# Learned estimates of DFT results for materials that may not exist

[ML-r2SCAN+rVV10] Nd3Au3Sb4 (space group I-43d), (310) surface (remark: 4f levels left out): ionization potential (IP) = 4.34 eV
[ML-r²SCAN] (10-2)-oriented Rb3ScTe3 surface (space group C2/m, no. 12): ionization potential (IP) = 4.03 eV